Estimates, from a fitted model

# ML-estimated bandgap [eV]; ML-estimated average atomic volume [Å³]; ML-estimated compression modulus [gigapascals]
AgPCaO4, 4.44 12.9 90
WSe1.2S0.8, 1.80 19.2 54
Ba0.14Cu0.86Co2O4, 0.67 9.7 170
PdNb2Dy3Na9S15, 1.83 22 41
Co2.5Ni0.5O4, 1.29 9.4 210
Nb0.25S3Ta0.75Tl, 0.91 23 32
TmPrO3, 5.35 14.5 150
Sc0.1TePb0.9, 0.39 33 41
Al2Cs2La2O7, 5.50 17.2 73
Cu3Al3Cs4Ge5F15, 2.76 17.9 33
CaFO3RbV, 2.02 15.5 67
Cs2SrGe3S8, 3.20 28 20
Cd2Cs3Br7 (I4/mmm, tetragonal), 3.87 36 18
K2AgP0.97Ge0.03, 1.43 28 22
Zr0.8Hf0.2Se2, 1.00 25 36
KTb2CuSe4, 1.62 26 49
Rb1.71Gd2Cu2.29Se5 (Pnnm, orthorhombic), 1.80 26 38
Al6SnCu2EuS13, 2.05 21 55
Hg3Ag2CsSbS6, 2.02 26 28
La0.98Fe0.8Zn0.2O3, 2.20 12.1 170
Hg3Cd3LiS3I4, 2.21 29 26
BiFe2NaO5, 1.79 12.5 100
KI0.99Br0.01, 6.07 44 12
Ga2GeS4, 2.62 22 31
Ga0.9CuCr0.1O2, 2.72 11.3 180
Rb3CdBr5 (I4/mcm), 4.45 37 13
As3Mg3O5SiY3, 2.11 15.9 100
SrH3MnN3, 1.76 10.8 47
Li1.54Mn0.2Ti7.8O16, 2.77 12.0 150
Fe1.4CuNi0.6Se3, 0.18 19.8 53
Zn2Ir0.6W0.4SO7, 3.18 12.5 79
In2RbPS7 (C2/c, monoclinic), 2.96 26 23